Machine-learning estimates for known or invented materials (not calculations).

ML-r2SCAN on a learned potential's paths predicts that Ac interstitial migration in Ac2ZrP2N6 [P21] (ion charge: 2, path: the easiest) has a migration barrier of 1.51 eV.

ML-HSE06 on a learned potential's paths predicts that Sn interstitial migration in Sn2GeSiN4 [I-4] (ion charge: 2, path: the easiest) has a migration barrier of 0.61 eV.

ML-r2SCAN on a learned potential's paths gives Eu migration by the vacancy mechanism in SrEu7O8 [C2/c] (charge: 2, path: the easiest) a migration barrier of 1.64 eV.

ML-r2SCAN on a learned potential's paths predicts that Ni migration by the interstitial mechanism in ZnNi [Pm-3m] (path: the easiest) has a migration barrier of 0.27 eV.

ML-HSE06 on a learned potential's paths gives In vacancy migration in InGaO3 [P63/mmc] (ion charge: 3, path: the easiest) a migration barrier of 2.45 eV.

ML-HSE06 on a learned potential's paths predicts that Hg vacancy migration in HgGa2O4 [Pnma] (ion charge: 2, path: the easiest) has a migration barrier of 0.66 eV.

ML-r2SCAN on a learned potential's paths gives Cu interstitial migration in SeCuP [Pnma] (path: the easiest) a migration barrier of 0.16 eV.

ML-HSE06 on a learned potential's paths gives Sr interstitial migration in SrTiO3 (strontium titanium trioxide) [R-3] (ion charge: 2, path: the easiest) a migration barrier of 0.73 eV.

ML-r2SCAN on a learned potential's paths gives Zn migration by the interstitial mechanism in NiCuZn2 [I4/mmm] (path: the easiest) a migration barrier of 0.15 eV.

ML-HSE06 on a learned potential's paths gives Cl migration by the vacancy mechanism in Sc3Ge2O8Cl [C2/c] (charge: -1, path: the easiest) a migration barrier of 1.45 eV.

ML-r2SCAN+rVV10 on a learned potential's paths gives S interstitial migration in TeS2O8 [C2/c] (ion charge: 2, path: the easiest) a migration barrier of 0.87 eV.

ML-r2SCAN on a learned potential's paths predicts that N interstitial migration in Zr4C3N [Pm-3m] (path: the easiest) has a migration barrier of 1.37 eV.

ML-r2SCAN on a learned potential's paths gives Ge vacancy migration in FeB-type zirconium monogermanide (path: the easiest) a migration barrier of 0.73 eV.

ML-r2SCAN on a learned potential's paths predicts that Ag migration by the interstitial mechanism in Ag2ZnGeSe4 [I-42m] (charge: 1, path: the easiest) has a migration barrier of 0.17 eV.

ML-HSE06 on a learned potential's paths predicts that Ba interstitial migration in BaY2O4 (barium yttrium oxide) [P21] (ion charge: 2, path: the easiest) has a migration barrier of 0.71 eV.

ML-HSE06 on a learned potential's paths gives Pb migration by the vacancy mechanism in Ba3CaPb2O6 [P-3m1] (charge: 2, path: the easiest) a migration barrier of 1.83 eV.

ML-r2SCAN on a learned potential's paths predicts that Li migration by the vacancy mechanism in CaLi2 [P63/mmc] (path: the easiest) has a migration barrier of 0.24 eV.

ML-r2SCAN+rVV10 on a learned potential's paths gives Se vacancy migration in BeSe (beryllium selenide) [Fm-3m] (ion charge: -2, path: the easiest) a migration barrier of 1.43 eV.

ML-HSE06 on a learned potential's paths gives Hf vacancy migration in Zn2HfO4 [P63] (ion charge: 2, path: the easiest) a migration barrier of 2.26 eV.

ML-r2SCAN on a learned potential's paths gives Y interstitial migration in RbY2Th6Al14Te2 [R-3m] (path: the easiest) a migration barrier of 1.02 eV.

ML-r2SCAN+rVV10 on a learned potential's paths gives Mg vacancy migration in Mg4Te3Se [P-43m] (ion charge: 2, path: the easiest) a migration barrier of 0.69 eV.

ML-r2SCAN on a learned potential's paths gives Ba vacancy migration in Ba3B2RuS3O18 [Aea2] (ion charge: 2, path: the easiest) a migration barrier of 1.59 eV.

ML-r2SCAN+U on a learned potential's paths predicts that O vacancy migration in Tl5V3O12 [C2/c] (ion charge: 2, path: the easiest) has a migration barrier of 0.62 eV.

ML-HSE06 on a learned potential's paths predicts that Ba vacancy migration in Ba2SnO4 (dibarium stannate) [Cmce] (ion charge: 2, path: the easiest) has a migration barrier of 1.36 eV.